C9H13Cl2N3O (space group I-42m) / ML-DFT (r2SCAN) / electron polaron binding 172 meV